Properties predicted by machine learning for materials that may not exist (not calculations).

[ML-HSE06 with spin-orbit coupling where it matters, averaged at 300 K, over all directions] Ag2CdGe7Na18S25 [C2/c], carriers: holes: direction-averaged hole mass from HSE06 = 4.4 m0
[ML-r2SCAN+rVV10] Ti–B–O glass (20.8 at.% Ti, 15.1 at.% B and 64.2 at.% O) (remark: a learned potential made the glass): formation energy per atom = -2.97 eV/atom
[ML-r²SCAN] Co4FeSn4 [I4/mmm], (1 1 6) face: *OOH adsorption energy ΔE from r2SCAN = 3.16 eV
[ML-r²SCAN] Th3Si3W4N16 [P2221]: shear elastic modulus = 89 GPa
[ML-r²SCAN] Ag2H2SSe [C2/c]: effective mass of a hole (m*h) = 0.74 m0
[ML-r2SCAN+U] KMn(SO4)2 [C2/m], (111) surface: surface energy per unit area = 0.31 J m-2
[ML-r²SCAN] Pd [Im-3m], dilute Se solute: heat of solution ΔH_sol from the pure element = -0.12 eV
[ML-r2SCAN+rVV10] α-Mg3Sb2(10-11) grown on tetragonal Ba3TiS5(001) (remark: this method failed a lab check): work of interfacial separation = 0.79 J m-2
[ML-HSE06] V2BiSe2S [Cmc21]: predicted VBM–CBM gap = 0.08 eV
[ML-r2SCAN+rVV10] RhTe2/1L α-In2Se3 (tetrahedral In down) contact: unrelaxed work of separation W_sep = 0.28 J m-2
[ML-r²SCAN] CuO4Sc2 [C2/m]: electron effective mass m* = 5.5 m0
[ML-r2SCAN+rVV10 with HSE06 band edges] cubic BaSe(100) on rhombohedral RbHoS2(0001) (remark: 4f levels left out): barrier height for holes going from BaSe to RbHoS2 = -2.15 eV
[ML-HSE06] CaS4Sc2 [Pnma], Ti_Ca (remark: further charges may be stable): (+1/0) thermodynamic transition level above the valence band edge = 1.27 eV
[ML-r²SCAN] OsTaTe4 [Pmn21], (0 1 0) face: WF = 4.75 eV
[ML-HSE06 + SOC] In0.5625Al0.375Ga0.0625As/In0.625Al0.25Ga0.125As0.8125P0.1875 heterostructure grown on InP(001) (remark: this method failed a lab check): barrier height for holes going from In0.5625Al0.375Ga0.0625As to In0.625Al0.25Ga0.125As0.8125P0.1875 = 0.00 eV
[ML-HSE06] SbNF2 [Cmc21], (100) surface, from the bulk band edges: IP = 8.83 eV
[ML-r2SCAN+rVV10] Dy4Tl5 [P63/mcm], (0001) face: WF = 3.55 eV
[ML-r²SCAN] Ba3Rh2Zn [P21/c], neutral Ba vacancy, Ba-rich: formation energy E_f = 1.80 eV
[ML-r²SCAN] amorphous Zn34Sn30Zr23In13 oxide (remark: a learned potential made the glass): dielectric constant κ (static) = 16.8
[an ML model of the study of a defect (r2SCAN, against HSE06's band edges)] GeO [P212121], Te_i (remark: further charges may be stable): defect formation enthalpy at mid-gap EF under the growth conditions most favourable to the defect = 3.03 eV
[ML-HSE06] Am2O2Se [P-3m1]: predicted VBM–CBM gap = 1.06 eV
[ML-r2SCAN+rVV10] GaAsTe glass (atomic ratio Ga:As:Te = 4:50:46) (remark: a learned potential made the glass): Young's modulus = 21.4 GPa
[ML-r²SCAN] BaCoGe2In [I4mm], (1 0 1) face: surface energy per unit area = 0.76 J m-2
[ML-r2SCAN with HSE06's shift] Hf–P–La–O glass (26.3 at.% Hf, 4.6 at.% P, 2 at.% La and 67.1 at.% O) (remark: a learned potential made the glass; this method failed a lab check): predicted Tauc bandgap Eg = 5.66 eV